## Al0.375Ga0.625As0.5Sb0.5/In0.3125Ga0.6875As heterostructure, (001) orientation, at the in-plane lattice constant of GaSb
ML-HSE06 + SOC results
remark: this method failed a lab check
conduction band offset ΔEc (positive if lower in Al0.375Ga0.625As0.5Sb0.5): -0.7 eV

## InP0.8125Sb0.1875/In0.875Ga0.125As0.5P0.5 on GaSb(110)
ML-HSE06 + SOC results
remark: this method failed a lab check
conduction band offset ΔEc (positive if lower in InP0.8125Sb0.1875): -0.2 eV

## MgS0.3125Se0.6875/In0.8125Ga0.1875As heterostructure, (001) orientation, at the in-plane lattice constant of InAs0.6875P0.3125
ML-HSE06 + SOC results
remark: this method failed a lab check
conduction band offset ΔEc (positive if lower in MgS0.3125Se0.6875): -1.3 eV

## Ge/Si0.1875Ge0.78125Sn0.03125 heterostructure, (110) orientation, at the in-plane lattice constant of Si0.90625Sn0.09375
ML-HSE06 + SOC results
remark: this method failed a lab check
conduction band offset ΔEc (positive if lower in Ge): -0.1 eV

## Cd0.75Mg0.25S0.9375Te0.0625/In0.0625Al0.9375As0.5Sb0.5 heterostructure, (001) orientation, at the in-plane lattice constant of GaAs
ML-HSE06 + SOC results
remark: this method failed a lab check
conduction band offset ΔEc (positive if lower in Cd0.75Mg0.25S0.9375Te0.0625): 0.6 eV

## InAs/In0.25Ga0.75As0.8125Sb0.1875 heterostructure, (001) orientation, at the in-plane lattice constant of GaSb
ML-HSE06 + SOC results
remark: this method failed a lab check
conduction band offset ΔEc (positive if lower in InAs): 0.2 eV

## In0.0625Al0.4375Ga0.5N/GaN heterostructure, (0001) orientation, at the in-plane lattice constant of In0.1875Ga0.8125N
ML-HSE06 + SOC results
remark: this method failed a lab check
conduction band offset ΔEc (positive if lower in In0.0625Al0.4375Ga0.5N): -0.3 eV

## GaAs/AlAs0.5Sb0.5 heterostructure, (001) orientation, at the in-plane lattice constant of MgS0.3125Se0.6875
ML-HSE06 + SOC results
remark: this method failed a lab check
conduction band offset ΔEc (positive if lower in GaAs): 0.5 eV

## In0.5Ga0.5As/In0.5625Al0.3125Ga0.125P heterostructure, (001) orientation, at the in-plane lattice constant of InP
ML-HSE06 + SOC results
remark: this method failed a lab check
conduction band offset ΔEc (positive if lower in In0.5Ga0.5As): 0.7 eV

## In0.625Al0.375As/In0.75Al0.25As0.3125P0.6875 heterostructure, (001) orientation, at the in-plane lattice constant of GaAs
ML-HSE06 + SOC results
remark: this method failed a lab check
conduction band offset ΔEc (positive if lower in In0.625Al0.375As): 0.1 eV

## Al0.25Ga0.75As0.9375P0.0625/Al0.25Ga0.75As0.625P0.375 heterostructure, (001) orientation, at the in-plane lattice constant of In0.25Al0.75Sb
ML-HSE06 + SOC results
remark: this method failed a lab check
conduction band offset ΔEc (positive if lower in Al0.25Ga0.75As0.9375P0.0625): 0.1 eV

## In0.75Al0.25P/Cd0.625Mg0.375Se on InP(001)
ML-HSE06 + SOC results
remark: this method failed a lab check
conduction band offset ΔEc (positive if lower in In0.75Al0.25P): -0.3 eV

## In0.3125Ga0.6875Sb/InAs0.75P0.25 on InP(001)
ML-HSE06 + SOC results
remark: this method failed a lab check
conduction band offset ΔEc (positive if lower in In0.3125Ga0.6875Sb): -0.7 eV

## In0.5Ga0.5As/In0.125Al0.6875Ga0.1875As0.375P0.625 heterostructure, (001) orientation, at the in-plane lattice constant of GaAs
ML-HSE06 + SOC results
remark: this method failed a lab check
conduction band offset ΔEc (positive if lower in In0.5Ga0.5As): 0.4 eV

## GaP/In0.8125Al0.1875As heterostructure, (001) orientation, at the in-plane lattice constant of Al0.9375Ga0.0625As
ML-HSE06 + SOC results
remark: this method failed a lab check
conduction band offset ΔEc (positive if lower in GaP): -0.4 eV

## MgTe/Hg0.375Cd0.625Te heterostructure, (110) orientation, at the in-plane lattice constant of CdTe
ML-HSE06 + SOC results
remark: this method failed a lab check
conduction band offset ΔEc (positive if lower in MgTe): -1.4 eV

## In0.6875Ga0.3125As0.625Sb0.375/In0.1875Al0.8125As0.5Sb0.5 heterostructure, (001) orientation, at the in-plane lattice constant of GaAs0.375Sb0.625
ML-HSE06 + SOC results
remark: this method failed a lab check
conduction band offset ΔEc (positive if lower in In0.6875Ga0.3125As0.625Sb0.375): 0.9 eV

## Si0.90625Ge0.09375/InAs heterostructure, (110) orientation, at the in-plane lattice constant of In0.125Al0.875As
ML-HSE06 + SOC results
remark: this method failed a lab check
conduction band offset ΔEc (positive if lower in Si0.90625Ge0.09375): -0.1 eV

## Al0.0625Ga0.9375As0.5625Sb0.4375/Hg0.1875Cd0.8125S0.6875Se0.3125 heterostructure, (001) orientation, at the in-plane lattice constant of InP
ML-HSE06 + SOC results
remark: this method failed a lab check
conduction band offset ΔEc (positive if lower in Al0.0625Ga0.9375As0.5625Sb0.4375): -0.7 eV

## Al0.125Ga0.875N/In0.0625Al0.0625Ga0.875N heterostructure, (0001) orientation, at the in-plane lattice constant of GaN
ML-HSE06 + SOC results
remark: this method failed a lab check
conduction band offset ΔEc (positive if lower in Al0.125Ga0.875N): -0.2 eV

## Zn0.4375Cd0.5625Se/In0.75Ga0.25As heterostructure, (001) orientation, at the in-plane lattice constant of GaSb
ML-HSE06 + SOC results
remark: this method failed a lab check
conduction band offset ΔEc (positive if lower in Zn0.4375Cd0.5625Se): -0.5 eV

## AlAs0.75Sb0.25/CdS0.625Te0.375 heterostructure, (001) orientation, at the in-plane lattice constant of InP
ML-HSE06 + SOC results
remark: this method failed a lab check
conduction band offset ΔEc (positive if lower in AlAs0.75Sb0.25): -0.7 eV

## Hg0.6875Cd0.3125Te/Hg0.625Zn0.375Te heterostructure, (110) orientation, at the in-plane lattice constant of MgSe0.1875Te0.8125
ML-HSE06 + SOC results
remark: this method failed a lab check
conduction band offset ΔEc (positive if lower in Hg0.6875Cd0.3125Te): 0.2 eV

## In0.3125Ga0.6875P0.1875Sb0.8125/In0.3125Al0.625Ga0.0625As heterostructure, (110) orientation, at the in-plane lattice constant of AlAs
ML-HSE06 + SOC results
remark: this method failed a lab check
conduction band offset ΔEc (positive if lower in In0.3125Ga0.6875P0.1875Sb0.8125): 0.4 eV